Surrogate-model predictions

compound; theory; remark; result
hexagonal Re (10-10)/cubic TiN (100) interface; estimated r²SCAN+rVV10; -; work per unit area to separate the interface into two free surfaces 2.64 J m-2
Pd (111)/B-terminated W2B (001) stack; estimated r²SCAN+rVV10; this method has passed no lab check, and failed one on pairs that react; reversible work per unit area to separate the interface into two free surfaces 4.35 J m-2
CsCl-type TmTl (111)/cubic CdTe (111)B interface; estimated r²SCAN+rVV10; this method failed a lab check: work of separation; work per unit area to separate the interface into two free surfaces 1.63 J m-2
rhombohedral PdCoO2 (0001)/hexagonal Ho (10-10) interface; estimated r²SCAN+rVV10; -; work per unit area to separate the interface into two free surfaces 5.95 J m-2
hexagonal Sr (0001)/A15 Nb3Te (110) interface; estimated r²SCAN+rVV10; -; work per unit area to separate the interface into two free surfaces 1.81 J m-2
Pb (001)/Sn-terminated Ti2SnC (0001) stack; estimated r²SCAN+rVV10; this method has passed no lab check, and failed one on pairs that react; reversible work per unit area to separate the interface into two free surfaces 1.1 J m-2
R-3c LaCuO3(01-12) on Pca21 Bi2MoO6(110); estimated r²SCAN+rVV10; this method failed a lab check: work of separation; work per unit area to separate the interface into two free surfaces 1.11 J m-2
Im-3m Ta(100) on P4/mmm TiAlN2(001) [rock salt (100)]; estimated r²SCAN+rVV10; -; work per unit area to separate the interface into two free surfaces 3.23 J m-2
orthorhombic MoP2 (010)/hexagonal Nb5N6 (10-12) interface; estimated r²SCAN+rVV10; -; work per unit area to separate the interface into two free surfaces 1.39 J m-2
fcc Au (111)/hexagonal Ti2AlC (0001) interface; estimated r²SCAN+rVV10; -; work per unit area to separate the interface into two free surfaces 4.27 J m-2
Ni (001)/YOF (0001) stack; estimated r²SCAN+rVV10; this method failed a lab check: a work of adhesion's change between two substrates; reversible work per unit area to separate the interface into two free surfaces 0.67 J m-2
orthorhombic NiSi (001)/hexagonal GaN (11-20) interface; estimated r²SCAN+rVV10; this method failed a lab check: work of separation; work per unit area to separate the interface into two free surfaces 2.4 J m-2
B20 PdGa (110)/cubic Ca (110) interface; estimated r²SCAN+rVV10; -; work per unit area to separate the interface into two free surfaces 2.51 J m-2
MAX-phase Zr2InN (10-10)/trigonal Ag2F (01-11) interface; estimated r²SCAN+rVV10; -; work per unit area to separate the interface into two free surfaces 2.09 J m-2
orthorhombic W2C (010)/rhombohedral LiPb (11-20) interface; estimated r²SCAN+rVV10; -; work per unit area to separate the interface into two free surfaces 2.52 J m-2
cubic AuZn (110)/monoclinic Pd5B2 (201) interface; estimated r²SCAN+rVV10; -; work per unit area to separate the interface into two free surfaces 2.77 J m-2
P63/mmc Tl(0001) on Pm-3m ThRh3(111); estimated r²SCAN+rVV10; -; work per unit area to separate the interface into two free surfaces 2.23 J m-2
hexagonal Zr5Si3 (10-10)/rock-salt HoAs (100) interface; estimated r²SCAN+rVV10; -; work per unit area to separate the interface into two free surfaces 2.18 J m-2
cubic LaZn (110)/orthorhombic Nb2C (011) interface; estimated r²SCAN+rVV10; -; work per unit area to separate the interface into two free surfaces 2.45 J m-2
P63/mmc TiSe(10-10) on Pnma SrIn2O4(001); estimated r²SCAN+rVV10; this method failed a lab check: work of separation; work per unit area to separate the interface into two free surfaces 1.12 J m-2
P63mc CdSe(0001)A on P-3m1 CaZn2As2(10-11); estimated r²SCAN+rVV10; -; work per unit area to separate the interface into two free surfaces 0.55 J m-2
fcc Co (110)/cubic Co2MnSi (111) interface; estimated r²SCAN+rVV10; -; work per unit area to separate the interface into two free surfaces 5.13 J m-2
Ga (010)/β-silicon nitride-type Si3N4 (10−10) stack; estimated r²SCAN+rVV10; this method failed its lab check; reversible work per unit area to separate the interface into two free surfaces 1.78 J m-2
AlB2-type YSi2 (10-11)/CrB-type TaB (010) interface; estimated r²SCAN+rVV10; -; work per unit area to separate the interface into two free surfaces 3.67 J m-2